Surrogate-model predictions

[estimated r2SCAN+rVV10] I-42d CuInSe2(110) on Fdd2 Au2O3(110): work of separation = 2.08 J/m²
[estimated r2SCAN+rVV10] AlTaO4(010) (Pbcn) covered by HfRu(100) (Pm-3m) (remark: this method failed a lab check: work of separation): work of separation = 3.03 J/m²
[estimated r2SCAN+rVV10] R-3m Ti5Al2C3(0001) on Pca21 ZrO2(100) (remark: this method failed a lab check: work of separation): work of separation = 3.33 J/m²
[estimated r2SCAN+rVV10] P-62m SrAs(10-10) on P31c Ge3N4(10-10): work of separation = 2.94 J/m²
[estimated r2SCAN+rVV10] LiZnN(110) (F-43m) covered by Ge2As2Te5(0001) (P-3m1): work of separation = 0.5 J/m²
[estimated r2SCAN+rVV10] I4/mmm TiAl3(101) on P2/c MgWO4(110) (remark: this method failed a lab check: work of separation): work of separation = 1.66 J/m²
[estimated r2SCAN+rVV10] AlSb(110) (F-43m) covered by MgTe2O5(001) (Pbcn): work of separation = 0.64 J/m²
[estimated r2SCAN+rVV10] NiSi3P4(100) (I-42m) covered by CdP2(010) (Pna2_1): work of separation = 1.47 J/m²
[estimated r2SCAN+rVV10] Pm-3m CuAu3(110) on Pm-3m ZrRh3(100): work of separation = 3.52 J/m²
[estimated r2SCAN+rVV10] PrHg(110) (Pm-3m) covered by NbN(10-12) (P-6m2): work of separation = 3.06 J/m²
[estimated r2SCAN+rVV10] KCl(100) (Fm-3m) covered by NbRu(101) (P4/mmm) (remark: this method failed a lab check: work of separation): work of separation = 0.66 J/m²
[estimated r2SCAN+rVV10] Fd-3m Si(100) on Pnma CaZrO3(100): work of separation = 1.72 J/m²
[estimated r2SCAN+rVV10] Pm-3m NiAl(111) on Pnma IrGe(001): work of separation = 3.25 J/m²
[estimated r2SCAN+rVV10] Ag(100) (Fm-3m) covered by MoSi2(001) (I4/mmm): work of separation = 2.23 J/m²
[estimated r2SCAN+rVV10] Pd2B(110) (Pnnm) covered by PdSi(111) (Pnma): work of separation = 2.59 J/m²
[estimated r2SCAN+rVV10] ZrO2(001) (P4_2/nmc) covered by Cu(100) (Fm-3m) (remark: this method failed a lab check: work of separation): work of separation = 1.14 J/m²
[estimated r2SCAN+rVV10] P63/mcm Sc5Ge3(0001) on I4/mmm MoSi2(110): work of separation = 2.82 J/m²
[estimated r2SCAN+rVV10] FePt(101) (P4/mmm) covered by TbMg(111) (Pm-3m): work of separation = 3.15 J/m²
[estimated r2SCAN+rVV10] Pd(111) (Fm-3m) covered by TaC(100) (Fm-3m): work of separation = 3.26 J/m²
[estimated r2SCAN+rVV10] TlInS2(0001) (P6_3/mmc) covered by NiSi2(110) (Fm-3m) (remark: this method failed a lab check: work of separation): work of separation = 0.37 J/m²
[estimated r2SCAN+rVV10] NaRhO2(0001) (R-3m) covered by AlB2(10-11) (P6/mmm) (remark: this method failed a lab check: work of separation): work of separation = 0.8 J/m²
[estimated r2SCAN+rVV10] Ir4Si5(100) (P2_1/m) covered by Mo(110) (Im-3m): work of separation = 3.66 J/m²
[estimated r2SCAN+rVV10] NiSi(111) (Pnma) covered by ZrTe(10-11) (P-6m2): work of separation = 2.77 J/m²
[estimated r2SCAN+rVV10] Si(111) (Fd-3m) covered by Cu2SnTe3(010) (Imm2) (remark: this method failed a lab check: work of separation): work of separation = 1.5 J/m²